Estimates, from a fitted model

For each compound: ML-estimated enthalpy of formation ΔH_f [eV atom⁻¹]; ML-estimated highest phonon frequency [cm⁻¹]
Pm-3m ScLi3: 0.04 330
Ama2 CrS3: -0.62 512
CsFe2P2IO11: -1.93 1147
Ca3NiF8 (calcium nickel fluoride): -3.70 483
Ca0.49Ga0.51F2.32 (calcium gallium fluoride): -3.48 610
Mo(ClO)2: -1.48 999
Al3Pd intermetallic: -0.52 373
Fe5S2 (iron sulfide) (C2/c): -0.25 414